A fitted model's guesses for known or invented materials (not first-principles results).

With ML-r2SCAN on a learned potential's paths, we obtain for V_Ba migration in Ba5 Be1 F3 O12 P3 in #176 (ion charge: 2, path: the easiest) a migration barrier of 1.7 eV.
With ML-r2SCAN+U on a learned potential's paths, we obtain for V_O migration in Mn1 O7 Si1 Sn1 Ta1 in #12 (ion charge: -2, path: the easiest) a migration barrier of 0.9 eV.
Calculations on V_O migration in La1 Mn2 O6 Ra1 in #123 (path: the easiest) with ML-r2SCAN+U on a learned potential's paths yield a migration barrier of 0.9 eV.
With ML-r2SCAN+rVV10 on a learned potential's paths, we obtain for Na migration by the vacancy mechanism in KNaTe in P4/nmm (charge: 1, path: the easiest) a migration barrier of 0.5 eV.
Calculations on diffusion of interstitial vanadium in Ca3 Cu1 V8 in #166 (path: the easiest) with ML-r2SCAN on a learned potential's paths yield a migration barrier of 0.5 eV.
With ML-HSE06 on a learned potential's paths, we obtain for Y migration by the vacancy mechanism in Rb4YSc3S8 in R-3m (charge: 1, path: the easiest) a migration barrier of 2.0 eV.
With ML-HSE06 on a learned potential's paths, we obtain for diffusion of interstitial Hg in ordered Hg0.125Cd0.875Te in #216 (ion charge: 2, path: the easiest) a migration barrier of 0.6 eV.
With ML-r2SCAN on a learned potential's paths, we obtain for V_Sr migration in Ru1 Sr1 Zn3 in #129 (path: the easiest) a migration barrier of 1.0 eV.
Calculations on v_Ti migration in C2 Ti1 V3 in #194 (path: the easiest) with ML-r2SCAN on a learned potential's paths yield a migration barrier of 2.9 eV.
Calculations on diffusion of interstitial S in Lu2 S2 Se1 in #15 (path: the easiest) with ML-r2SCAN on a learned potential's paths yield a migration barrier of 0.6 eV.
Calculations on V_Bi migration in Bi1 Sb1 Te3 in #10 (ion charge: 3, path: the easiest) with ML-HSE06 on a learned potential's paths yield a migration barrier of 1.5 eV.
Calculations on V_Si migration in Lu1 Si1 in #162 (path: the easiest) with ML-r2SCAN on a learned potential's paths yield a migration barrier of 1.0 eV.